# Values estimated by a neural network (not calculations)

an ML model of a dielectric-dependent hybrid + spin-orbit coupling run on La0.5Bi0.5Sc0.25Lu0.75O3/BaZr0.75Sn0.25O3 on SrZr0.75Sn0.25O3(001) (remark: this method failed a lab check) finished: hole barrier from the first layer into the second = 1.23 eV